## Hf1 N1 Y1 in P-6m2
ML-r2SCAN+rVV10 results
bulk modulus: 125 GPa

## BaSbSe2F homobilayer
ML-r2SCAN+rVV10 results
remark: this method failed a lab check
work of separation: 0.33 J/m²